Surrogate-model predictions

* Ti-terminated Mn5Si3-type Ti5Si3(0001)–Ru(0001) interface: estimated r2SCAN+rVV10 (remark: this method has passed no lab check, and failed one on pairs that react) W_sep 4.82 J/m2
* face-centered cubic Pt(110) on tetragonal BiOBr(001): estimated r2SCAN+rVV10 (remark: this method failed a lab check: work of separation) W_sep 0.75 J/m2